Predictions of a model fitted to DFT for known or invented materials (not simulated directly):

When BaCrSe3 (space group Cmc2_1, orthorhombic) is calculated with ML-r²SCAN, the Drude plasma energy ħΩ_p is 1.56 eV. When hexagonal NbAu2(10-10) deposited on trigonal BaMg2As2(10-11), coincidence cell 2 is calculated with ML-r2SCAN+rVV10 with HSE06 band edges (remark: this method failed a lab check), the φBn is 0.21 eV. When O vacancy (Vac(O)) diffusion in Ba5SrO6 (space group C2/m, monoclinic) (ion charge: -2, path: the easiest) is calculated with ML-r2SCAN on a learned potential's paths, the barrier height for migration is 0.85 eV. We ran ML-r²SCAN on a neutral N vacancy defect (Vac(N)) in CdIn2SnN4 (space group I-42m, tetragonal) (under nitrogen-rich conditions) and found that its defect formation enthalpy ΔHf is 0.45 eV. When the CaAcZn2 (111) surface (space group Fm-3m, cubic) is calculated with ML-RPBE, the E_ads of CO (RPBE) is -0.95 eV. When Ta2Ni2Pt (space group P4/mbm, tetragonal) is calculated with ML-r2SCAN+rVV10, the G-modulus is 117 GPa. When amorphous Al50La46Si4 oxide is calculated with ML-r²SCAN (remark: a learned potential made the glass), the static relative permittivity εr is 16.0. We ran ML-r²SCAN on the a-SiO2–BeSn interface (remark: a learned potential made the glass; this method failed a lab check) and found that its effective gate work function φm,eff is 4.07 eV. We ran ML-r2SCAN+rVV10 on amorphous Si14.5Nb10.7Zr6.3O68.5 (remark: a learned potential made the glass) and found that its energy of formation ΔEf is -3.03 eV/atom. We ran ML-r2SCAN+rVV10 on amorphous La–Si–Hf–O–N (31.6 at.% La, 6.2 at.% Si, 3.7 at.% Hf, 40.3 at.% O and 18.1 at.% N) (remark: a learned potential made the glass) and found that its energy of formation ΔEf is -2.94 eV/atom. When the Fe2IrNb2B2 (101) surface (space group Cmmm, orthorhombic) is calculated with ML-r²SCAN, the E_vac − EF is 4.54 eV. When Ag2BiZn2GaTe2O12 (space group I4_1/acd, tetragonal) (temperature: 300) is calculated with ML-r²SCAN, the average lattice thermal conductivity κL at 300 K without isotope scattering (Boltzmann transport equation, r2SCAN) is 1.43 W/m·K.